Estimates from a network trained on simulations for materials that may not exist

At the ML-r²SCAN level, Hf14Ti4GaGeN4 (space group P63/mmc) shows an ωp,max of 2.2 eV.
At the ML-r²SCAN level, the Ti-Pt-Zn compound Ti2Pt9Zn (space group P4/mmm) shows an ωp,max of 3.8 eV.
At the ML-r²SCAN level, hafnium zirconium tin carbide (HfZrSnC) (space group P63mc) shows an ωp,max of 5.5 eV.
At the ML-r²SCAN level, Si2ScNi7P3 (space group I-4m2) shows an ωp,max of 4.3 eV.
According to ML-r²SCAN, strontium palladium gold silicide (Sr2PdAu4Si3) (space group P-4m2) has an ωp,max of 5.3 eV.
At the ML-r²SCAN level, the Mg-Fe-Ag-Al compound Mg2FeAg3Al2 (space group P3m1) shows an ωp,max of 4.3 eV.
At the ML-r²SCAN level, the Mg-Hf-Pt-Bi compound MgHfPt2Bi2 (space group Cmmm) shows an ωp,max of 2.2 eV.
At the ML-r²SCAN level, the Sr-Zn-Ag-Au compound Sr5Zn3Ag14Au4 (space group C2/m) shows an ωp,max of 4.9 eV.